# Learned estimates of DFT results (not first-principles results)

a-Al0.49Si0.31Sc0.2Ox by ML-DFT-r2SCAN (remark: a learned potential made the glass) => formation energy per atom -3.17 eV/atom
a-Si0.65Al0.21Y0.14Ox by ML-DFT-r2SCAN (remark: a learned potential made the glass) => formation energy per atom -3.07 eV/atom
amorphous As95Ta5 oxynitride with 13% N by ML-DFT-r2SCAN (remark: a learned potential made the glass) => formation energy per atom -1.67 eV/atom
amorphous Ge12Sb19Se69 by ML-r²SCAN+D3 (remark: a learned potential made the glass) => formation energy per atom -0.14 eV/atom
a-Si0.72Al0.23La0.05Ox by ML-DFT-r2SCAN (remark: a learned potential made the glass) => formation energy per atom -2.99 eV/atom
amorphous Sc50As50 oxide by ML-DFT-r2SCAN (remark: a learned potential made the glass) => formation energy per atom -2.71 eV/atom
a-Si–As–Se (27 at.% Si, 33 at.% As and 40 at.% Se) by ML-r²SCAN+D3 (remark: a learned potential made the glass) => formation energy per atom -0.16 eV/atom
a-Si0.67Ta0.21Sc0.12Ox by ML-DFT-r2SCAN (remark: a learned potential made the glass) => formation energy per atom -2.99 eV/atom
amorphous Sc54Si37Ti9 oxynitride with 40% N by ML-DFT-r2SCAN (remark: a learned potential made the glass) => formation energy per atom -2.51 eV/atom
amorphous Al48Si44La8 oxide by ML-DFT-r2SCAN (remark: a learned potential made the glass) => formation energy per atom -3.08 eV/atom
a-Ge–S (8 at.% Ge and 92 at.% S) by ML-r²SCAN+D3 (remark: a learned potential made the glass) => formation energy per atom -0.04 eV/atom
amorphous As48Te41Se11 by ML-r²SCAN+D3 (remark: a learned potential made the glass) => formation energy per atom 0.10 eV/atom